Source of all values: a machine-learned model estimating the named method's output, not calculations or measurements. Some random noise has been added.

If you need the impurity-modified work of separation for Zn(0001) bonded to W$_{2}$C(101) (ζ-Fe2N type) with H at a coverage of 0.36 ML in between (remark: not checked against measurements), estimated r2SCAN gives 1.10 J m-2.
The relaxed adhesion energy (work per area to split the interface, minimized over which surface keeps the impurity) that estimated r2SCAN assigns to an interface holding 5.1 Al atoms per square nanometre between Cu(001) and TaSi$_{2}$(0001) (C40 type) (remark: not checked against measurements) is 3.0 J m-2.
The estimated r2SCAN prediction for the relaxed separation work of a film of Au(001) on VC(001) (rock salt type) with 0.45 ML of F at the interface (remark: not checked against measurements) is 0.37 J m-2.
The estimated r²SCAN+rVV10 value of the relaxed work of separation (impurity left on the energetically preferred surface) for Pb(111) on B-terminated TaB$_{2}$(0001) (aluminium diboride type) with 9.4 atoms of N per square nanometre where the two meet (remark: this method has passed no lab check, and failed one on pairs that react) is 0.4 J m-2.
